Estimated by a model fitted to DFT

wurtzite AlN (P63mc), W on Al's site next to interstitial Na
functional: ML-estimated hybrid DFT (HSE06)
remark: shallow levels aren't counted
transition level above valence band (+2/+1): 3.21 eV

bixbyite indium(III) oxide, defect pair of aluminum incorporated on the indium sublattice and an interstitial nickel atom (Al<sub>In</sub>–Ni<sub>i</sub>)
functional: estimated hybrid DFT (HSE06)
remark: shallow levels aren't counted
transition level above valence band (+2/+1): 2.14 eV

monoclinic hafnia (No. 14), defect pair of phosphorus incorporated on the hafnium sublattice and sulfur incorporated on the oxygen sublattice (P<sub>Hf</sub>–S<sub>O</sub>)
functional: ML-predicted hybrid DFT (HSE06)
remark: shallow levels aren't counted
transition level above valence band (+5/+3): 1.58 eV

wurtzite gallium nitride, defect pair of lutetium incorporated on the gallium sublattice and an interstitial chromium atom (Lu<sub>Ga</sub>–Cr<sub>i</sub>)
functional: surrogate hybrid DFT (HSE06)
remark: shallow levels aren't counted
transition level above valence band (+2/+1): 1.68 eV

4H-silicon carbide, defect pair of an interstitial chromium atom and an interstitial fluorine atom (Cr<sub>i</sub>–F<sub>i</sub>)
functional: ML-estimated hybrid DFT (HSE06)
remark: shallow levels aren't counted
transition level above valence band (+3/+1): 0.17 eV

magnesium oxide (No. 225), defect pair of niobium incorporated on the magnesium sublattice and yttrium incorporated on the magnesium sublattice (Nb<sub>Mg</sub>–Y<sub>Mg</sub>)
functional: estimated hybrid DFT (HSE06)
remark: shallow levels aren't counted
transition level above valence band (0/-1): 6.31 eV

monoclinic ZrO2 (P21/c), Ge on Zr's site next to interstitial Co
functional: estimated hybrid DFT (HSE06)
remark: shallow levels aren't counted
transition level above valence band (+1/-1): 3.52 eV

α-Al2O3 (R-3c), Fe on Al's site next to interstitial Cl
functional: ML-estimated hybrid DFT (HSE06)
remark: shallow levels aren't counted
transition level above valence band (-1/-2): 5.06 eV

alpha-quartz germania (No. 152), defect pair of selenium incorporated on the oxygen sublattice and a germanium-site vacancy (Se<sub>O</sub>–V<sub>Ge</sub>)
functional: ML-predicted hybrid DFT (HSE06)
remark: shallow levels aren't counted
transition level above valence band (+1/0): 2.49 eV

diamond cubic Si (Fd-3m), H on Si's site next to Lu on Si's site
functional: surrogate hybrid DFT (HSE06)
remark: shallow levels aren't counted
transition level above valence band (0/-1): 0.49 eV

diamond-cubic Ge (Fd-3m), Zn on Ge's site next to a vacancy of Ge
functional: ML-estimated hybrid DFT (HSE06)
remark: shallow levels aren't counted
transition level above valence band (-1/-2): 0.29 eV

monoclinic gallium(III) oxide, defect pair of zirconium incorporated on the gallium sublattice and an interstitial vanadium atom
functional: ML-predicted hybrid DFT (HSE06)
remark: shallow levels aren't counted
transition level above valence band (+2/+1): 3.49 eV

α-quartz silica (No. 154), defect pair of phosphorus incorporated on the oxygen sublattice and an interstitial copper atom (P<sub>O</sub>–Cu<sub>i</sub>)
functional: estimated hybrid DFT (HSE06)
remark: shallow levels aren't counted
transition level above valence band (0/-2): 6.84 eV

hexagonal La2O3 (P-3m1), Be on La's site next to Ti on La's site
functional: estimated hybrid DFT (HSE06)
remark: shallow levels aren't counted
transition level above valence band (+3/+2): 0.32 eV